Properties predicted by machine learning for known or invented materials (not simulated directly):

Crystal  Symmetry  Functional  K0 [GPa]
Fe1 In8 Zr3  R3m, #160  ML-r2SCAN  83
Rb5Cr3S3Cl2F6  P21/c  ML-r2SCAN+rVV10  34.9
O3 Ra1 Sn1  R3̄m, #166  ML-r2SCAN  124
Bi2 Sn1 Th1  I4/mmm, #139  ML-r2SCAN  66